Approximate values from a learned model for real and hypothetical materials (not calculations):

1. film of TiIr3 on Si(110): ML-r2SCAN with HSE06 band edges (remark: this method failed a lab check) n-type SBH 0.60 eV
2. film of Ru2B3 on O-terminated diamond(100): ML-r2SCAN with HSE06 band edges (remark: this method failed a lab check) n-type SBH 3.25 eV
3. film of TiPdGe on Si(110): ML-r2SCAN with HSE06 band edges (remark: this method failed a lab check) n-type SBH 0.43 eV
4. film of NiSi2 on H-terminated diamond(111): ML-r2SCAN with HSE06 band edges (remark: this method failed a lab check) n-type SBH 4.85 eV
5. film of ScRh on 4H-SiC(000-1): ML-r2SCAN with HSE06 band edges (remark: this method failed a lab check) n-type SBH 1.81 eV
6. W2B on Ge(001): ML-r2SCAN with HSE06 band edges (remark: this method failed a lab check) n-type SBH 0.56 eV
7. film of MgRh on InAs(100): ML-r2SCAN with HSE06 band edges (remark: this method failed a lab check) n-type SBH -0.41 eV
8. CoSn2 on GaN(10-10): ML-r2SCAN with HSE06 band edges (remark: this method failed a lab check) n-type SBH 1.15 eV
9. PdSb2 on AlSb(001): ML-r2SCAN with HSE06 band edges (remark: this method failed a lab check) n-type SBH 1.08 eV
10. film of YC2 on Ge(111): ML-r2SCAN with HSE06 band edges (remark: this method failed a lab check) n-type SBH 0.44 eV
11. film of ErBi on H-terminated diamond(100): ML-r2SCAN with HSE06 band edges (remark: this method failed a lab check; 4f levels left out) n-type SBH 4.22 eV
12. film of Nb3Au2 on AlGaSb2(110): ML-r2SCAN with HSE06 band edges (remark: this method failed a lab check) n-type SBH 0.44 eV